Rough figures, taken from calculations and perturbed at random.

Turning to Se in place of As at the interface of In0.25Ga0.75As on GaAs(001) (1.56×10¹⁴ per cm²), the approximate DFT-HSE06 energy of segregation to the interface from within In<sub>0.25</sub>Ga<sub>0.75</sub>As amounts to 0.1 eV.
Estimated (0/+) thermodynamic transition level above the valence band edge for a pair made of Y at the Hf position and Si at the Hf position in hafnium oxide (HfO<sub>2</sub>) (#29) (remark: the host may rearrange around Si_Hf–Y_Hf(+1)) (approximate DFT-HSE06): 0.6 eV.
In this work, the metastable (+/2+) thermodynamic transition level above the valence band edge for a pair made of an O interstitial and Zr at the Hf position in monoclinic HfO<sub>2</sub> at the approximate DFT-HSE06 level is 0.78 eV.
Checked the approximate DFT-HSE06 (0/+) thermodynamic transition level above the valence band edge for Mg at the Cu position in cuprite (Cu<sub>2</sub>O) and got 1.80 eV.
For the separation work of hexagonal WN(10-10) on a tetragonal MoB(001) substrate, approximate r²SCAN+rVV10 yields 2.19 J/m2.
[approximate DFT-r2SCAN] The segregation energy at the most favorable site for Ir in Pt at 450 K is -0.1 eV.
If approximate HSE06 + spin-orbit coupling is used for sample 10 of the contact of amorphous Ti<sub>0.50</sub>(Si,Ge)0.50 on Si<sub>0.5</sub>Ge<sub>0.5</sub> with Ge replaced by Ga at plane 3, site 3 (2 Ge and 2 Si neighbours), the resulting energy change on segregation from the bulk is -0.42 eV.
With exchange and correlation described by approximate DFT-r2SCAN, the diffusion activation energy Q for Ag-vacancy-assisted migration of Ag-site Re in Ag (#225, fcc) (remark: The lowest form has the vacancy as far from the guest as the definition allows, so they may repel, and be kept together only by the definition) is about 2.07 eV.
Based on approximate DFT-r2SCAN, the upper bound to the energy barrier for 2D migration in the (1 0 0) plane for Sb diffusing interstitially in gallium oxide (Ga<sub>2</sub>O<sub>3</sub>) (#12, β-phase, triply positive) is estimated at about 1.59 eV.
What does approximate HSE06 + spin-orbit coupling give for the hole barrier from GaAs into Al<sub>0.375</sub>Ga<sub>0.625</sub>As<sub>0.5</sub>P<sub>0.5</sub> of the GaAs/Al<sub>0.375</sub>Ga<sub>0.625</sub>As<sub>0.5</sub>P<sub>0.5</sub> heterojunction, strained to GaAs (001)? 0.31 eV.
This section concerns Au diffusing interstitially in Si<sub>2</sub>N<sub>2</sub>O (#36, orthorhombic, singly positive), whose migration barrier height along [0 0 1] in approximate DFT-r2SCAN is 0.5 eV.
Within approximate DFT-HSE06, the electron barrier from Si<sub>0.25</sub>Ge<sub>0.75</sub> into Ge for the interface of Ge on Si0.25Ge0.75(001) (remark: the alloy is an ordered stand-in) comes to about 0.14 eV.
Property: three-dimensional diffusion barrier (upper limit); system: Hf-vacancy-assisted migration of Hf-site W in hafnium oxide (HfO<sub>2</sub>) (#29, polar orthorhombic, doubly negative); approximate DFT-r2SCAN value: about 4.56 eV.
Entry for a pair made of H in an interstitial position and a vacancy on the N sublattice in β-Si<sub>3</sub>N<sub>4</sub> (#176): approximate DFT-HSE06 metastable (2−/−) thermodynamic transition level above the valence band edge = about 3.3 eV.
Approximate DFT-HSE06 predicts the energy change on moving the impurity from the main interface site to a substitutional site in the germanium interior for Al_Ge at the GaAs/Ge(110) heterointerface (1.46×10¹⁴ per cm²) to be about 0.2 eV.
Next is N in Pt at 800 K, where approximate DFT-r2SCAN puts the segregation energy at the most favorable site at about -0.91 eV.
Q: What is the approximate HSE06 + spin-orbit coupling hole barrier from Si<sub>0.78125</sub>Ge<sub>0.21875</sub> into Si for the Si<sub>1−x</sub>Ge<sub>x</sub> (x = 0.21875)/Si heterojunction, strained to Si<sub>0.90625</sub>Ge<sub>0.09375</sub> (001)? A: about 0.07 eV.
[approximate DFT-r2SCAN] The lowest calculated energy vs. the NN pair (charge -2, separation 4.43 Å) for a pair made of N at the O position and Al at the Hf position in hafnium zirconium oxide (HfZrO<sub>4</sub>) (#7, an ordered alloy) is about 0.01 eV.
